Crystal, Symmetry, Functional, Remark, Result
Cr(110) bonded to CoSi(110), -, ML-r2SCAN+rVV10, this method failed a lab check, separation work 3.96 J/m^2
amorphous Al2O3-SiO2-La2O3 (molar ratio 26.1:50.7:23.1), -, ML-r2SCAN+rVV10, a learned potential made the glass, Young's modulus (Y) 86 GPa
NaCuMgS2, "R3, #146", ML-r2SCAN+rVV10, -, hole mass 1.90 m_e
La3Al5O12, Ia-3d, ML-r2SCAN meta-GGA, -, E_form -3.49 eV per atom